ML estimates for materials that may not exist (not calculations)

Task: estimate the ML model of a dielectric-dependent hybrid + spin-orbit coupling result for Y0.5Bi0.5Al0.5Lu0.5O3/AgNbO3 on SrHfO3(001) (remark: this method failed a lab check).
Answer: hole barrier from the first layer into the second 0.0 eV

Task: estimate the ML model of a dielectric-dependent hybrid + spin-orbit coupling result for the Sr₀.₅Pb₀.₅SnO₃/Ca₀.₅Pb₀.₅SnO₃ interface, pseudomorphic on SrTiO₃(001) (remark: this method failed a lab check).
Answer: hole barrier from the first layer into the second -0.2 eV

Task: estimate the ML model of a dielectric-dependent hybrid + spin-orbit coupling result for the β-AlIn₀.₅Ga₀.₅O₃/β-Al₁.₅In₀.₅O₃ interface, pseudomorphic on β-In₂O₃(010) (remark: this method failed a lab check).
Answer: hole barrier from the first layer into the second 0.2 eV

Task: estimate the ML model of a dielectric-dependent hybrid + spin-orbit coupling result for the β-Al₀.₂₅In₀.₂₅Ga₁.₅O₃/β-Al₀.₇₅Ga₁.₂₅O₃ interface, pseudomorphic on β-Al₀.₅Ga₁.₅O₃(010) (remark: this method failed a lab check).
Answer: hole barrier from the first layer into the second 0.0 eV

Q: What does an ML model of a dielectric-dependent hybrid + spin-orbit coupling give for the β-Al₀.₅In₀.₂₅Ga₁.₂₅O₃/β-Al₁.₅In₀.₅O₃ interface, pseudomorphic on β-Al₁.₅In₀.₅O₃(2̄01) (remark: this method failed a lab check)?
A: The hole barrier from the first layer into the second is 0.2 eV.

Task: estimate the ML model of a dielectric-dependent hybrid + spin-orbit coupling result for K0.5Na0.5Ta0.5Nb0.5O3/BaSn0.5Ti0.5O3 on SrTiO3(001) (remark: this method failed a lab check).
Answer: hole barrier from the first layer into the second 0.1 eV

Q: What does an ML model of a dielectric-dependent hybrid + spin-orbit coupling give for the β-AlIn₀.₅Ga₀.₅O₃/β-AlIn₀.₂₅Ga₀.₇₅O₃ interface, pseudomorphic on β-Al₁.₅In₀.₂₅Ga₀.₂₅O₃(010) (remark: this method failed a lab check)?
A: The hole barrier from the first layer into the second is 0.1 eV.

Task: estimate the ML model of a dielectric-dependent hybrid + spin-orbit coupling result for the β-AlGaO₃/β-Al₀.₂₅In₀.₅Ga₁.₂₅O₃ interface, pseudomorphic on β-Al₀.₇₅In₀.₅Ga₀.₇₅O₃(010) (remark: this method failed a lab check).
Answer: hole barrier from the first layer into the second -0.1 eV